At the ML-r²SCAN level, Pt7Al (Fm-3m) shows a modulus of rigidity of 70 GPa.

According to an ML model of the study of adsorption in HSE06 (starting from r2SCAN's structures), the (110) surface of zinc telluride (ZnTe) has a S adsorption energy (HSE06) of 0.73 eV.

At the ML-r2SCAN+rVV10 level, the LaB6(111)/RuAl(110) interface (remark: this method failed a lab check) shows a work of separation W_sep of 2.68 J/m².

According to ML-r²SCAN, cubic Al6CoSn (Pm-3) has a modulus of rigidity of 48.3 GPa.

At the ML-r2SCAN+rVV10 level, a Na(100)/hexagonal NbN(10-10) junction (remark: this method failed a lab check) shows a work of separation W_sep of 1.28 J/m².

At the ML-r²SCAN level, RbGaBr4 (P21/c) shows an electronic dielectric constant of 2.90.

At the ML-r²SCAN level, the largely disordered VNi/a-HfO2 interface (remark: a learned potential made the glass; this method failed a lab check) shows a gate electrode EWF of 4.02 eV.

According to ML-DFT-LDA, the (312) surface of cubic Zr6NiGa (Pm-3) has an electron work function of 3.75 eV.

According to ML-r²SCAN, rhombohedral BPd4Al2Sn (R-3m) has an ωp of 5.32 eV.

At the ML-r2SCAN+rVV10 level, P63/mmc C(0001) on R32 Ni3Se2(01-12) (remark: this method failed a lab check) shows a work of separation W_sep of 0.33 J/m².

At the ML-HSE level, monoclinic CaPt3Ge2 (C2/m) shows an estimated bandgap energy of 0.00 eV.

At the ML-r2SCAN+rVV10 level, Na(110) on Si2N2O(110) (sinoite structure) (remark: this method failed a lab check) shows a work of separation W_sep of 1.45 J/m².

According to ML-r2SCAN with HSE06 band edges, HfSi2/GaN(0001) (remark: this method failed a lab check) has an electron injection barrier of 0.28 eV.

According to ML-HSE, tetragonal AgAl3Sb2Se2 (P-4m2) has an electronic dielectric constant of 7.73.

At the ML-r²SCAN level, tetragonal Sc35TaNb4Co28Cu7 (P4/mmm) shows an ωp of 2.80 eV.

At the ML-r²SCAN level, the (0001) surface of hexagonal Sr5Al5Sn (P-6m2) shows an electron work function of 2.77 eV.

At the ML-r2SCAN with HSE06 band edges level, Mg2Au on GaN(10-10) (remark: this method failed a lab check) shows an electron injection barrier of 1.24 eV.

According to ML-r²SCAN, La3Mg2Cu2Sn4 (P-3m1) (remark: without LO-TO splitting) has a top zone-centre optical mode of 241 cm⁻¹.

According to an ML model of a dielectric-dependent hybrid+SOC, the junction between β-In0.25Ga1.75O3 and β-AlGaO3, pseudomorphic on β-Ga2Se3(−201) (remark: this method failed a lab check) has an Ev(first layer) - Ev(second layer) of 0.18 eV.

According to ML-r²SCAN, Ba2RuH6 (Fm-3m) has an estimated bandgap energy of 2.28 eV.

According to an ML model of a dielectric-dependent hybrid+SOC, the junction between β-Al0.25In0.5Ga1.25O3 and β-In0.5Ga1.5O3, pseudomorphic on β-Al1.25Ga0.75O3(010) (remark: this method failed a lab check) has an Ec(second layer) - Ec(first layer) of -0.19 eV.

At the ML-r2SCAN with HSE06's shift level, amorphous Ta81Ge19 oxide (remark: a learned potential made the glass; this method failed a lab check) shows an estimated Tauc gap of 4.78 eV.

According to ML-r2SCAN+rVV10, monolayer MoSSe (S side down) on CoSi2(111) has an ideal work of separation (unrelaxed) of 0.41 J/m².

At the ML-r2SCAN+rVV10 with HSE06 band edges level, the CaWO4(112)/Ta(110) interface shows an electron injection barrier of 1.12 eV.